{"compound": "GaN(101̄0)/RhBi interface", "method": "ML-DFT-r2SCAN", "interface energy [J/m²]": 1.69}
{"compound": "Ga₂AsSb(110)/Mg₂Cu interface", "method": "ML-DFT-r2SCAN", "interface energy [J/m²]": 0.27}
{"compound": "InAs(001)/LaNi₃ interface", "method": "ML-DFT-r2SCAN", "interface energy [J/m²]": -1.10}
{"compound": "IrO2 on GaP(001)", "method": "ML-DFT-r2SCAN", "interface energy [J/m²]": -1.69}
{"compound": "InAlP₂(110)/CoAl interface", "method": "ML-DFT-r2SCAN", "interface energy [J/m²]": 1.32}
{"compound": "Rh2P on AlGaN2(0001)", "method": "ML-DFT-r2SCAN", "interface energy [J/m²]": 1.95}
{"compound": "InGaAs₂(001)/La interface", "method": "ML-DFT-r2SCAN", "interface energy [J/m²]": -4.04}
{"compound": "VNi3 on AlGaN2(10-10)", "method": "ML-DFT-r2SCAN", "interface energy [J/m²]": 1.85}
{"compound": "InAs(110)/PtSn₂ interface", "method": "ML-DFT-r2SCAN", "interface energy [J/m²]": 0.69}
{"compound": "GaP(001)/Ti₂In₅ interface", "method": "ML-DFT-r2SCAN", "interface energy [J/m²]": 0.70}
{"compound": "AlGaN₂(0001̄)/MgCu₂ interface", "method": "ML-DFT-r2SCAN", "interface energy [J/m²]": 1.35}
{"compound": "VIr3 on GaSb(110)", "method": "ML-DFT-r2SCAN", "interface energy [J/m²]": 0.98}
{"compound": "ZnTe(001)/Mo₈P₅ interface", "method": "ML-DFT-r2SCAN", "interface energy [J/m²]": 1.29}
{"compound": "6H-SiC(0001̄)/Cr interface", "method": "ML-DFT-r2SCAN", "interface energy [J/m²]": 2.40}
{"compound": "CdSe(0001̄)/Dy interface", "method": "ML-DFT-r2SCAN", "interface energy [J/m²]": -3.12}
{"compound": "AlGaSb₂(001)/TaPt₂ interface", "method": "ML-DFT-r2SCAN", "interface energy [J/m²]": 0.45}